Values estimated by a neural network.

tetragonal Sr2NiCu4Ga3 [No. 115] by ML-DFT (r2SCAN) → plasma frequency 4.67 eV
tetragonal Pt2AgH2 [No. 139] by ML-DFT (r2SCAN) → plasma frequency 6.37 eV
rhombohedral AlFe2SiTc4 [No. 166] by ML-DFT (r2SCAN) → plasma frequency 3.42 eV
cubic HfCu2Ga [No. 215] by ML-DFT (r2SCAN) → plasma frequency 5.36 eV